# Neural-network predictions for materials that may not exist (not calculations)

| compound | symmetry | case | theory | remark | result |
|---|---|---|---|---|---|
| interface between NiBi2 and Cd2SeTe(001) | - | - | ML-r²SCAN | - | energy per unit interface area 0.38 J/m2 |
| C16H18N2O9 | No. 1 | (01-1) slab, from the bulk band edges | ML-r²SCAN+U | - | E_vac − E_VBM 5.92 eV |
| film of Fe(110) on Li2CO3(001) | - | - | ML-r²SCAN+rVV10 | this method failed a lab check | work of interfacial separation per unit area 0.48 J/m2 |
| ZrAlAgMoO7 | No. 4 | - | ML-r²SCAN, quasi-harmonic to first order | - | direction-averaged linear expansion coefficient αL(300 K) computed with the r2SCAN functional 8.5 ppm/°C |
| Ru2RhGe3 | No. 19 | (010) slab | ML-r²SCAN | - | surface energy 1.48 J/m2 |
| film of Au(111) on KCl(001) | - | - | ML-r²SCAN+rVV10 with HSE06 band edges | - | ΦBn 3.75 eV |
| BN(0001) (P6_3/mmc)/SrSiO3(100) (C2/c), coincidence cell 3 | - | - | ML-r²SCAN+rVV10 with HSE06 band edges | - | valence band offset ΔEv (positive if lower in SrSiO3) 0.67 eV |
| Al2Sn4Ge2Pt2Au | No. 162 | - | ML-r²SCAN | - | ΔHf -0.28 eV atom⁻¹ |